Output of a DFT surrogate for real and hypothetical materials (not first-principles results).

When Sn2AsTe in P4mm is calculated with ML-r2SCAN+rVV10, the bulk elastic modulus is 48.6 GPa.
We ran ML-r2SCAN meta-GGA on Ta₃Fe₂IrRh in #1 and found that its modulus of rigidity (G) is 82 GPa.
When GdPS(101) in #62 (from the bulk band edges) is calculated with ML-HSE06 hybrid DFT, the valence band maximum below the vacuum level is 4.35 eV.
When amorphous Sn-Te-Ga-O (cation ratio Sn:Te:Ga = 85:11:4) is calculated with ML-r2SCAN+rVV10 (remark: a learned potential made the glass), the formation energy per atom is -1.70 eV atom⁻¹.
We ran ML-r2SCAN meta-GGA on an isolated Pd impurity in Nb in #229 and found that its solution energy E_sol (elemental solute reference) is -0.89 eV.
When V5Si3 on GaAs(001) is calculated with ML-r2SCAN with HSE06 band edges (remark: this method failed a lab check), the n-type SBH is 0.63 eV.
When Ca₂MoTeO₈ in #3 is calculated with ML-r2SCAN meta-GGA, the predicted energy gap is 2.94 eV.
When Sr₂P₉Ir₉PdPt₆ in #99 is calculated with ML-r2SCAN+rVV10, the predicted energy gap is 0.00 eV.
We ran ML-r2SCAN meta-GGA on amorphous Li₅₃.₈Al₁₁.₈O₁₃.₇N₂₀.₆ (remark: a learned potential made the glass) and found that its total dielectric constant (electronic + ionic) is 9.5.
When Au (001)/LiF (110) is calculated with ML-r2SCAN+rVV10 (remark: this method failed a lab check), the interfacial cleavage energy is 0.51 J/m^2.
We ran ML-r2SCAN meta-GGA on SrGe(PO4)2 in C2/m and found that its heat of formation is -2.57 eV atom⁻¹.
We ran ML-HSE06 hybrid DFT on Ca₆Ga₂Al₄O₁₅ in #5 and found that its high-frequency relative permittivity is 3.10.
We ran ML-r2SCAN meta-GGA on Ti₂Zn₃Ag₂Sn₂O₁₀(101̄0) in #154 and found that its surface energy γ is 0.59 J/m^2.
We ran ML-r2SCAN meta-GGA on MnW₂Pd₆ in #12 and found that its predicted energy gap is 0.00 eV.
When monolayer PdSe₂ supported on Mg (0001) is calculated with ML-r2SCAN+rVV10 with HSE06 band edges (remark: this method failed a lab check), the n-type SBH is 0.91 eV.
We ran ML-r2SCAN meta-GGA on Fe₄Rh in #166 and found that its intrinsic resistivity at 300 K is 6.5 μΩ-cm.